Calculated results with some random noise added

{"formula": "bixbyite Sc2O3", "case": "C(i) [-2]", "xc": "approximate HSE06", "hopping barrier for long-range diffusion (in all three dimensions) [eV]": 2.14}
{"formula": "diamond", "case": "interstitial Hf in charge state 0", "xc": "approximate r2SCAN", "kinetic barrier to long-range diffusion (in all three dimensions) [eV]": 3.2}
{"formula": "InP", "sg": "F-43m", "case": "vanadium migration by the interstitial mechanism, zinc-blende, charge +2, unpaired electrons: 3", "xc": "approximate DFT-HSE06", "migration barrier (in all three dimensions) [eV]": 0.63}
{"formula": "SrTiO3", "sg": "I4/mcm", "case": "Si interstitial, q = +4, tetragonal", "xc": "approximate r2SCAN", "kinetic barrier to long-range diffusion (in all three dimensions) [eV]": 1.47}
{"formula": "zinc-blende ZnSe", "case": "interstitial La atom in the +3 charge state", "xc": "approximate r2SCAN", "rate-limiting migration barrier (in all three dimensions) [eV]": 0.4}
{"formula": "Al2O3", "sg": "R-3c", "case": "S on interstitial sites, q = -2, corundum", "xc": "approximate r2SCAN", "activation energy for migration (in all three dimensions) [eV]": 2.74}
{"formula": "hafnon, HfSiO4", "case": "+3 state of Cl_O–V_O pair", "xc": "approximate HSE06", "migration barrier (in all three dimensions) [eV]": 3.29}
{"formula": "ZnTe", "case": "interstitial Mn atom with charge +1, zinc-blende, unpaired electrons: 4", "xc": "approximate HSE06", "kinetic barrier to long-range diffusion (in all three dimensions) [eV]": 1.07}